Learned estimates of DFT results for materials that may not exist (not calculations):

Q: What does ML-r2SCAN+U+rVV10 give for the (001) surface of LiFe(SeO4)2 (C2/m)?
A: The γ_surf is 0.4 J m⁻².

Task: estimate the ML-r2SCAN with HSE06 band edges result for PtIn2 on 6H-SiC(0001) (remark: this method failed a lab check).
Answer: n-SBH 1.3 eV

Task: estimate the ML-r2SCAN result for Sr11AlSbW3O24 (Fm-3m).
Answer: shear modulus 73 GPa

Q: What does ML-r2SCAN+rVV10 give for amorphous Ge31As25Te30Se14 (remark: a learned potential made the glass)?
A: The modulus of elasticity in tension is 25 GPa.